Compound & Symmetry & System & Method & Remark & Transition level ε(-/0) measured from the VBM [eV] \\
\hline
AlGaO₃ & Pna2₁, #33 & copper-for-aluminum substitution & ML-HSE06 & further charges may be stable & 2.25 \\
Mg₂CaAs₂ & P3̄m1, #164 & lithium-for-calcium substitution & ML-DD-RSH-CAM & further charges may be stable & 0.01 \\